A fitted model's guesses for known or invented materials (not first-principles results):

Calculations on orthorhombic Ge2 La1 Mg10 Pt2 (Pmm2) with ML-DFT (r2SCAN) yield an estimated electronic band gap of 0.00 eV.